Machine-learning estimates, not calculations

| Crystal | Method | Work of separation [J/m²] |
|---|---|---|
| α-Al(110) grown on C49 ZrSi2(021) | ML-predicted r2SCAN+rVV10 | 1.98 |
| skutterudite IrAs3(110) grown on cubic AlSb(110) | ML-predicted r2SCAN+rVV10 | 1.73 |